Estimates, from a fitted model

For each compound: ML-estimated high-frequency relative permittivity; ML-estimated band gap energy [eV]; ML-estimated linear expansion coefficient [10⁻⁶ K⁻¹]; ML-estimated energy of formation [eV/atom]
MoFeScO₆, 4.29 2.17 4.6 -2.41
Cu3Ag4Mo5O20, 4.60 2.25 12.2 -1.44
ZnGeSbP, 12.4 1.17 7.5 -0.16
Pb₃FeTa₂S₉, 10.5 0.92 13.0 -0.79
MnAs2O4, 3.64 3.18 10.9 -1.61
BiSbTeS2, 21.4 0.42 15.1 -0.27
K2Zr(BiO3)2, 4.38 3.03 13.3 -2.10
BaTe₄Ga₂, 7.4 1.41 16.8 -0.92
SrMg₀.₀₂Co₀.₉₈O₂.₅, 4.97 1.04 12.4 -2.14
Sm₆La₂BaO₁₃, 4.19 4.98 11.1 -3.70
AlInSe3 (Pnma), 5.9 2.28 10.3 -0.88
ZnSmO₃, 4.39 3.96 11.5 -2.76
Cr₀.₅₃Mn₀.₄₇S, 9.4 1.34 12.8 -0.90
KAlSe₂, 4.08 3.54 25.1 -1.35
Bi₀.₁₁Y₀.₈₉VO₄, 4.09 3.39 4.7 -3.05
Ga₀.₉₅In₀.₀₅N, 5.1 3.06 4.1 -0.68
EuH3, 6.8 1.99 19.7 -0.55
Sr₀.₉₄Ba₀.₀₆La₂O₄, 4.17 5.00 12.7 -3.52
AlSe (R3m, no. 160), 6.2 2.33 10.0 -0.96
Ag₂Tl₂CsI₅, 5.0 2.59 31.5 -0.71
ZrNF, 5.2 3.14 8.8 -2.80
K2Yb6IrF24, 2.31 4.09 15.7 -3.73
Cs₂CuO₀.₃₂Br₃.₆₈, 3.14 1.72 31.6 -1.40
Ti₄Zn₃SrO₁₂, 5.4 3.06 10.0 -2.89